{"formula": "RbMg2Al2As2F17", "sg": "P1", "xc": "ML-r²SCAN", "remark": "without LO-TO splitting", "top optical phonon [cm-1]": 714}